Estimates, from a fitted model

Columns: ML-estimated coefficient of thermal conductivity [W/(m K)]; ML-estimated bulk modulus [GPa]
MgMo3O9 = 3.4 62
Mg2GeS4 = 2.1 56
W3Sn = 32 259
Si3NiAs4 = 7.3 88
AlBa3Sb3 (P21/c) = 0.9 30.6
KEuTi2O6 = 3.2 169
LiY0.8Lu0.2F4 (I41/a, No. 88) = 4.7 82
Sm4Mn2Ge5O18 = 2.6 128
Rb2NiF4 = 2.2 45.5
Mg8SiSn3 = 3.8 44.9
Sm2Te3O12 = 3.2 123
Tl2Te3F20 = 0.9 13.6
KSiTe3 = 0.8 15.9
GeNiSe2 = 4.1 51
Rb2AgCl3 = 0.58 20.2
AsRhO = 13 199